Estimated by a model fitted to DFT

| compound | symmetry | case | theory | complex binding energy for (Br_{O}-Li_{i})^2+ from Br_{O}^+ + Li_{i}^+ (isolated defects minus complex) [eV] |
|---|---|---|---|---|
| HfO2 | Pca21 | Br on O's site next to interstitial Li | surrogate HSE | 0.01 |